# Properties predicted by machine learning for materials that may not exist (not simulated directly)

ordered TbCuSb0.125As0.875 [P63mc]; ML-DFT (r2SCAN); bulk modulus 97 GPa